Machine-learned estimates follow: all values approximate what the named method would give, and none is a calculation or measurement. Some random noise has been added.

With estimated HSE06, the attachment energy (one extra neutral interstitial joining a neutral cluster, positive if bound) for an extra C atom between lattice sites trapped by a cluster of three In substituted next to a vacancy in Si (Fd-3m) is 3.1 eV.
The estimated HSE06 pair binding energy for one W atom in an interstitial position with the Fe-on-Si substitution as its nearest neighbour in Si (remark: all defects neutral) is 2.36 eV.
In this work, the incremental binding energy (separate cluster and interstitial minus the combined complex, all neutral) for an interstitial Al atom attached to a dopant-vacancy complex of composition P3V in Si (Fd-3m) at the estimated HSE06 level is 5.1 eV.
With estimated HSE06, the binding energy (drop in energy from two distant neutral defects to one neutral pair) for the Ru_i defect next to the Fe-on-Ge substitution in germanium is about 1.5 eV.
Here the neutral-pair binding energy for Ag at an interstitial site adjacent to the Ta interstitial in SiGe, ordered as zinc blende (the real alloy is random) is given by estimated HSE06 as 0.64 eV.
